Values estimated by a neural network for possibly hypothetical materials (not first-principles results).

Calculations on the interface between PdSn and a-Al2O3 with ML-DFT (r2SCAN) (remark: a learned potential made the glass) yield a work of separation with slabs frozen at the interface geometry of 0.41 J m-2.
Calculations on intermetallic In3Fe3Pt7Rh4 (P4/mmm) with ML-DFT (r2SCAN) yield a Drude plasma frequency of 3.76 eV.
Calculations on glassy ITZO (Zn:Sn:In = 54:29:17) with ML-DFT (r2SCAN) (remark: a learned potential made the glass) yield a low-frequency dielectric constant of 14.7.
With ML-DFT (r2SCAN), we obtain for the interface between crystalline HfAlC2 and a-HfO2 (remark: a learned potential made the glass; this method failed a lab check) an effective gate work function φ_m,eff of 3.63 eV.
Calculations on Ba8SrIn2 (Imm2) with ML-DFT (r2SCAN) yield a predicted VBM–CBM gap of 0.00 eV.
With ML-DFT (r2SCAN), we obtain for Zr10Mg4Ca15Sr20Ba6 (P4/mmm) a ΔE_f of 0.07 eV atom⁻¹.
Calculations on the RhPb/InP(001) metal-semiconductor junction with ML-DFT (r2SCAN) yield a γ_int of 0.34 J m-2.
Calculations on a (010)-oriented surface of Cs2O3 (cesium oxide) (Fdd2) (from the bulk band edges) with ML-hybrid DFT (HSE06) yield an ionization potential of 3.67 eV.